ML estimates for known or invented materials (not calculations):

an ML model of a dielectric-dependent hybrid+SOC run on β-Al1.5Ga0.5O3/β-Al0.75In0.5Ga0.75O3 on β-Al0.25Ga1.75O3(010) (remark: this method failed a lab check) finished: hole barrier from the first layer into the second = -0.20 eV
ML-r2SCAN+rVV10 run on glassy SiO2-Al2O3-P2O5 (25 mol% Al2O3 and 13.9 mol% P2O5, balance SiO2) (remark: a learned potential made the glass) finished: Young's modulus = 72 GPa
ML-r2SCAN with HSE06 band edges run on Si (001) contacted by FeGe, with segregated W (remark: this method failed a lab check) finished: electron barrier = 0.48 eV
ML-r²SCAN run on Cs3MnPd3S8 [P-421m] finished: hole mass = 5.0 m_e
ML-r2SCAN+rVV10 run on interface between In (101) and YSi (111) (remark: this method failed a lab check) finished: work of separation = 1.45 J/m²
ML-r2SCAN+rVV10 run on Cr2Cs4S5 [P-1, no. 2] finished: mean electron mass = 9.2 electron masses
ML-HSE06 run on SrZnAl2S5 [Pna21] finished: estimated band gap = 4.19 eV
ML-RPBE run on Bi2InLuPd8 [P-6m2, no. 187], (10-12) facet finished: adsorption energy of H by RPBE = -0.29 eV
ML-r2SCAN+rVV10 with HSE06 band edges run on MoSSe monolayer (S side down) in contact with VS2 (remark: this method failed a lab check) finished: electron barrier = 1.11 eV
ML-HSE06 run on CeW7O16 [C2] finished: estimated band gap = 0.67 eV
an ML model of a dielectric-dependent hybrid+SOC run on SrZrO3–LaAl0.5Y0.5O3 heterointerface, pseudomorphic on BaTiO3(001) (remark: this method failed a lab check) finished: electron barrier from the first layer into the second = 1.27 eV
ML-r2SCAN+rVV10 with HSE06 band edges run on aluminium thiophosphate (AlPS4) [P-42c, no. 112], point defect As_S (remark: further charges may be stable) finished: transition level above valence band (0/-1) = 2.20 eV
ML-HSE06 run on GeKNaO3 [Pna21, no. 33], (010) facet, from the bulk band edges finished: ionization potential = 4.92 eV
an ML model of a dielectric-dependent hybrid+SOC run on LaScO3/Na0.5Ag0.5TaO3 on BaSnO3(001) (remark: this method failed a lab check) finished: electron barrier from the first layer into the second = -2.17 eV
ML-r²SCAN run on TiPd gate on HfO2 (remark: a learned potential made the glass) finished: unrelaxed work of separation = 3.04 J/m²
ML-r2SCAN+rVV10 with HSE06 band edges run on Al2Ba3Ni4S10 [P21, no. 4], point defect Ge_S (remark: further charges may be stable) finished: transition level above valence band (+1/0) = 0.91 eV
an ML model of a dielectric-dependent hybrid+SOC run on BaHf0.25Ge0.75O3/Sr0.5Pb0.5HfO3 on Ca0.5Pb0.5HfO3(001) (remark: this method failed a lab check) finished: hole barrier from the first layer into the second = -0.94 eV
ML-r²SCAN run on Al4Cu3HO8 [P-1, no. 2] finished: static permittivity = 10.8
ML-r2SCAN+U run on Co5Cr3F26Rb7 [C2/m, no. 12] (remark: without LO-TO splitting) finished: top optical phonon = 594 cm⁻¹
ML-r²SCAN run on STi2 [P63/mmc, no. 194] finished: shear modulus = 88 GPa
ML-r2SCAN with HSE06 band edges run on AuPb2 on AlGaN2(0001) (remark: this method failed a lab check) finished: electron barrier = 1.42 eV
ML-r²SCAN run on bcc molybdenum, isolated Ga solute atom finished: heat of solution from its element = -0.22 eV
ML-r²SCAN run on InLa3SiTe7 [P63, no. 173], (10-10) facet finished: surface energy = 0.35 J/m²
ML-r2SCAN+rVV10 with HSE06 band edges run on SnS monolayer in contact with Bi (01-12) (remark: this method failed a lab check) finished: electron barrier = 1.01 eV